Predictions of a model fitted to DFT.

Compound  Space group  Case  Functional  Result
Ca3Al2P4  Pnnm  at 300 K  ML-DFT-r2SCAN  isotope-pure lattice thermal conductivity (LTC) 4.8 W/(m K)
Fe2Zr3TeO12  Cmmm  temperature: 300  ML-DFT-r2SCAN  average lattice thermal conductivity κL at room temperature without isotope scattering (Boltzmann transport equation, r2SCAN) 9.4 W/(m K)
BeS  F-43m, no. 216  -  ML-r2SCAN+rVV10  average lattice thermal conductivity κL at room temperature without isotope scattering (Boltzmann transport equation, r2SCAN) 181 W/(m K)
Sr4CoTaO8  Cmmm  at 300 K  ML-r2SCAN+U  isotope-pure lattice thermal conductivity (LTC) 6.7 W/(m K)
Sc3Ag3Sb4  I-43d, no. 220  temperature: 300  ML-r2SCAN+rVV10  average lattice thermal conductivity κL at room temperature without isotope scattering (Boltzmann transport equation, r2SCAN) 1.03 W/(m K)
NiAg2GeS4  Pnc2  at 300 K  ML-r2SCAN+U  isotope-pure lattice thermal conductivity (LTC) 0.79 W/(m K)
Tl3Sr2PaSe6  C2/m, no. 12  evaluated at temperature T = 300 K  ML-r2SCAN+rVV10  isotope-pure lattice thermal conductivity (LTC) 0.87 W/(m K)
HfZnPoO5  Cc, no. 9  evaluated at temperature T = 300 K  ML-DFT-r2SCAN  isotope-pure lattice thermal conductivity (LTC) 2.39 W/(m K)
Tl2Ge2S5  C2/c, no. 15  temperature: 300  ML-r2SCAN+rVV10  average lattice thermal conductivity κL at room temperature without isotope scattering (Boltzmann transport equation, r2SCAN) 0.45 W/(m K)
GdVBi2N2O12  Cmmm, no. 65  evaluated at temperature T = 300 K  ML-DFT-r2SCAN  isotope-pure lattice thermal conductivity (LTC) 1.40 W/(m K)
AcSbO4  P2_1/c, no. 14  evaluated at temperature T = 300 K  ML-DFT-r2SCAN  isotope-pure lattice thermal conductivity (LTC) 3.00 W/(m K)
Ba3AlH13C19N6  P21/c  temperature: 300  ML-DFT-r2SCAN  average lattice thermal conductivity κL at room temperature without isotope scattering (Boltzmann transport equation, r2SCAN) 1.25 W/(m K)
Ca2Co4O9F2  C2/m, no. 12  evaluated at temperature T = 300 K  ML-DFT-r2SCAN  isotope-pure lattice thermal conductivity (LTC) 13.7 W/(m K)
Ca2MnMoO6  P2_1/c, no. 14  evaluated at temperature T = 300 K  ML-r2SCAN+U+rVV10  isotope-pure lattice thermal conductivity (LTC) 3.9 W/(m K)
Ca3Cu2O4Cl2  I4/mmm, no. 139  evaluated at temperature T = 300 K  ML-r2SCAN+rVV10  isotope-pure lattice thermal conductivity (LTC) 4.4 W/(m K)
BaAs2  P2_1/c, no. 14  -  ML-r2SCAN+rVV10  average lattice thermal conductivity κL at room temperature without isotope scattering (Boltzmann transport equation, r2SCAN) 0.84 W/(m K)
Na2GeMoO6  P-31c, no. 163  evaluated at temperature T = 300 K  ML-DFT-r2SCAN  isotope-pure lattice thermal conductivity (LTC) 3.18 W/(m K)
Ca2AsCl  R-3m  at 300 K  ML-DFT-r2SCAN  isotope-pure lattice thermal conductivity (LTC) 2.41 W/(m K)
HfTiZrO6  P42nm  temperature: 300  ML-DFT-r2SCAN  average lattice thermal conductivity κL at room temperature without isotope scattering (Boltzmann transport equation, r2SCAN) 4.3 W/(m K)
Zn2BeO3  Cmc2_1, no. 36  -  ML-DFT-r2SCAN  average lattice thermal conductivity κL at room temperature without isotope scattering (Boltzmann transport equation, r2SCAN) 21.4 W/(m K)
Cd2RuW18S37  P3, no. 143  temperature: 300  ML-DFT-r2SCAN  average lattice thermal conductivity κL at room temperature without isotope scattering (Boltzmann transport equation, r2SCAN) 11.4 W/(m K)
Li2TaO3  Fddd  temperature: 300  ML-DFT-r2SCAN  average lattice thermal conductivity κL at room temperature without isotope scattering (Boltzmann transport equation, r2SCAN) 3.4 W/(m K)
MgCr2O6  C2/m  at 300 K  ML-r2SCAN+U  isotope-pure lattice thermal conductivity (LTC) 4.1 W/(m K)
HgZnTe2  R3m, no. 160  evaluated at temperature T = 300 K  ML-r2SCAN+rVV10  isotope-pure lattice thermal conductivity (LTC) 1.48 W/(m K)
SrLaGa3O7  Cmm2, no. 35  evaluated at temperature T = 300 K  ML-DFT-r2SCAN  isotope-pure lattice thermal conductivity (LTC) 1.47 W/(m K)
RaMg2RuH8  P42/mmc  temperature: 300  ML-DFT-r2SCAN  average lattice thermal conductivity κL at room temperature without isotope scattering (Boltzmann transport equation, r2SCAN) 5.4 W/(m K)
chalcopyrite CdSiP2  -  evaluated at temperature T = 300 K  ML-r2SCAN+rVV10  isotope-pure lattice thermal conductivity (LTC) 13.4 W/(m K)
Ho3MgTi7Ag3MoO24  Cm  at 300 K  ML-DFT-r2SCAN  isotope-pure lattice thermal conductivity (LTC) 1.63 W/(m K)
FeAl2Se4  I-4, no. 82  -  ML-r2SCAN+rVV10  average lattice thermal conductivity κL at room temperature without isotope scattering (Boltzmann transport equation, r2SCAN) 6.8 W/(m K)
Y3AsS3  I4_132, no. 214  -  ML-r2SCAN+rVV10  average lattice thermal conductivity κL at room temperature without isotope scattering (Boltzmann transport equation, r2SCAN) 4.8 W/(m K)
BaAgVS4  P21/m  -  ML-DFT-r2SCAN  average lattice thermal conductivity κL at room temperature without isotope scattering (Boltzmann transport equation, r2SCAN) 0.50 W/(m K)
Ga5CuTeS7  Cc, no. 9  -  ML-r2SCAN+rVV10  average lattice thermal conductivity κL at room temperature without isotope scattering (Boltzmann transport equation, r2SCAN) 6.4 W/(m K)